Formula & Space group & System & Functional & Migration energy [eV] \\
\hline
YMgPtAg & F-43m & Pt migration by the interstitial mechanism, path: the easiest & ML-r2SCAN on a learned potential's paths & 0.54 \\
Bi2Se3 & R-3m & Se migration by the interstitial mechanism, path: the easiest & ML-HSE06 on a learned potential's paths & 0.66 \\
beryllium sulfide (BeS) & #216 & S diffusion via vacancies, ion charge: -2, path: the easiest & ML-r2SCAN on a learned potential's paths & 2.48 \\
spinel MgSe4Tm2 & - & Se interstitial migration, path: the easiest & ML-r2SCAN on a learned potential's paths & 0.33 \\
tungsten monosulfide (WS) & #227 & S diffusion via vacancies, path: the easiest & ML-r2SCAN on a learned potential's paths & 1.78 \\
Au4In6Rb & #187 & In diffusion via vacancies, path: the easiest & ML-r2SCAN on a learned potential's paths & 0.68 \\
CuRh & #63 & Cu diffusion via vacancies, path: the easiest & ML-r2SCAN on a learned potential's paths & 0.86 \\
GaO9V3 & #9 & O interstitial migration, path: the easiest & ML-HSE06 on a learned potential's paths & 1.02 \\
O2Sb3Se3 & #5 & O diffusion via vacancies, ion charge: -2, path: the easiest & ML-HSE06 on a learned potential's paths & 0.49 \\
OSnSr3 & #221 & O interstitial migration, ion charge: -2, path: the easiest & ML-r2SCAN on a learned potential's paths & 0.51 \\
aluminum arsenate (AlAsO4) & #63 & Al diffusion via vacancies, ion charge: 3, path: the easiest & ML-r2SCAN on a learned potential's paths & 1.90 \\
GaInLa2P4 & #146 & La diffusion via vacancies, ion charge: 3, path: the easiest & ML-HSE06 on a learned potential's paths & 1.51 \\